Properties predicted by machine learning for known or invented materials (not simulated directly)

| formula | space group | case | theory | ionization potential [eV] |
|---|---|---|---|---|
| Na5LiTi7O17 | No. 2 | (112) surface | ML-r2SCAN meta-GGA | 6.10 |
| NbAl3V2O12 | No. 5 | (201) surface | ML-r2SCAN meta-GGA | 7.76 |
| ZnAlSbS | No. 160 | (11-20) surface | ML-r²SCAN+rVV10 | 5.10 |
| CdSb2O6 | No. 136 | (110) surface | ML-r2SCAN meta-GGA | 7.51 |
| CsFeO2 | No. 122 | (110) surface | ML-r2SCAN meta-GGA | 3.44 |
| In3AsSe3 | No. 31 | (101) surface | ML-r²SCAN+rVV10 | 5.77 |
| MnInAlS4 | No. 91 | (110) surface | ML-r²SCAN+rVV10 | 5.59 |
| Ba4SiGeO8 | No. 35 | (311) surface | ML-r2SCAN meta-GGA | 4.00 |